Estimates, from a fitted model

ML-estimated thermal conductivity κ [W/m·K]:
Er₂Y₂Yb₂Si₆O₂₁: 4.1
NaSeSb: 1.6
TmIn2ErS6: 1.2
ZnSiSb₂: 13
Mg₂Ge₀.₁₈Si₀.₈₂: 4.2
La₀.₀₀₅Sr₁.₉₉₅Ta₂O₇: 1.7
Br₂O₇: 3.1
YLi₂EuF₈: 3.2